Machine-learning estimates, not calculations

ML-predicted r2SCAN gives Br atom at an interstitial site in the -1 charge state in GaSb (zinc-blende) an energy barrier for diffusion (excluding formation) of 1.01 eV.
ML-estimated HSE06 predicts that interstitial P carrying total charge +5 in MgO (space group Fm-3m) (rock-salt) has a hopping barrier for long-range diffusion of 3.23 eV.
estimated r2SCAN gives substitutional Re on the Si sublattice diffusing with a Si vacancy in the -2 charge state in Si (diamond-cubic) a migration barrier of 1.86 eV.
estimated HSE06 gives W_int in charge state +4 in rhombohedral LiTaO3 a migration barrier of 2.88 eV.
ML-predicted r2SCAN gives As(i) in charge state +1 in TiO2 (anatase) a migration barrier of 1.17 eV.
ML-predicted r2SCAN predicts that interstitial Ni atoms [+2] in C (diamond-cubic) has a diffusion barrier of 2.35 eV.
estimated r2SCAN gives mobile interstitial Sn in the +4 charge state in fluorite CaF2 a diffusion barrier of 2.49 eV.
estimated r2SCAN predicts that Si(As) diffusing via V(As) with charge -2 in InGaAs2 (ordered zinc-blende) has a migration enthalpy of 2.58 eV.
ML-estimated r2SCAN predicts that the 0 state of the As_S–V_S complex in ZnS (space group F-43m) (zinc-blende) has a kinetic barrier to long-range diffusion of 2.23 eV.
ML-r2SCAN predicts that vacancy-mediated Te diffusion in HfO2 (space group P21/c) (monoclinic, on O's site, paired with a vacancy of O, charge +2) has a diffusion barrier of 2.92 eV.
ML-r2SCAN predicts that diffusing Au interstitials in charge state +3 in HfSiO4 (zircon-type) has a migration barrier of 0.95 eV.
ML-r2SCAN gives Si in interstitial configuration carrying total charge 0 in zinc-blende AlAs a rate-limiting migration barrier of 0.84 eV.
surrogate HSE06 predicts that the +4 state of Ge in interstitial configuration in CdTe (zinc-blende) has a migration barrier of 1.3 eV.
ML-predicted HSE06 gives F migration by the vacancy mechanism in SiC (space group P63mc) (4H, on Si's site, paired with a vacancy of Si, charge 0) a diffusion barrier of 6.9 eV.
ML-estimated HSE06 predicts that As atom at an interstitial site with charge +1 in InGaZnO4 (ordered crystalline) has a migration energy of 0.92 eV.
ML-predicted r2SCAN predicts that substitutional Au on the Si sublattice diffusing with a Si vacancy in CoSi2 (fluorite-type) has a migration barrier of 1.71 eV.